compound  space group  case  method  γ$_{surf}$ [J/m^2]
tetragonal CrFeRh$_{6}$  #123  (111) facet  ML-r2SCAN+rVV10  2.83
tetragonal Ba$_{4}$ZnAu  #97  (100) facet  ML-GGA-PBEsol  0.40
monoclinic OsGe$_{2}$S$_{2}$  #14  (111) facet  ML-r²SCAN  1.07
trigonal K$_{2}$BeC$_{6}$H$_{3}$  #165  (0001) facet  ML-r2SCAN+rVV10  0.19